amorphous Si$_{15.4}$La$_{14.3}$Zr$_{6.1}$O$_{64.3}$ was studied in ML-r2SCAN+rVV10 (remark: a learned potential made the glass), where its mass density (ρ) equals 4.69 g/cm³.
Within ML-r²SCAN, SrCaYBO6 (P-4n2) is found to have an average electron effective mass of 1.17 m₀.